P4̄m2 Si₃Ge (210) [diamond structure (310)] on P2/c indium tantalate (010) by ML-r²SCAN+rVV10 with HSE06 band edges → valence offset (film less substrate) 3.89 eV
Fm3̄m potassium bromide (100) on P6₃/mmc tungsten disulfide (0001) by ML-r²SCAN+rVV10 with HSE06 band edges → valence offset (film less substrate) -1.22 eV
P213 RuGe(100) on F-43m BeTe(110), fit 2 by ML-r²SCAN+rVV10 with HSE06 band edges → valence offset (film less substrate) 0.55 eV
P4/mbm rubidium tetrafluoroaluminate (001) on Fm3̄m barium sulfide (100) by ML-r²SCAN+rVV10 with HSE06 band edges → valence offset (film less substrate) -3.27 eV